compound; space group; system; method; unrelaxed defect formation energy [eV]
AcTaO4; P2_1/c, #14; neutral V_Ac, Ac-rich; ML-r2SCAN meta-GGA; 15.9